monoclinic strontium titanium fluoride (SrTi₂F₁₀) (space group C2/c), at 300 K by ML-DFT (r2SCAN) => lattice thermal conductivity (c) 1.1 W/(m K)
monoclinic Rb₂SmP₂S₇ (space group C2), at 300 K by ML-r2SCAN+rVV10 => lattice thermal conductivity (c) 0.5 W/(m K)
double perovskite MgGe(LaO₃)₂, at 300 K by ML-DFT (r2SCAN) => lattice thermal conductivity (c) 4 W/(m K)
monoclinic potassium beryllium oxide (K₂BeO₂) (space group P2₁/c), at 300 K by ML-DFT (r2SCAN) => lattice thermal conductivity (c) 1.0 W/(m K)